Predictions of a model fitted to DFT for known or invented materials (not first-principles results)

Q: What does ML-DFT (r2SCAN) give for Ba5Ca11Mg8Rh2Au6 (P2/m)?
A: The ħω_p is 2.3 eV.